Estimated by a model fitted to DFT

{"formula": "monoclinic HfO2", "sg": "P21/c", "case": "complex of tin replacing a hafnium atom and a cobalt interstitial", "xc": "estimated HSE06", "remark": "shallow levels aren't counted", "transition level above valence band (+1/0) [eV]": 3.93}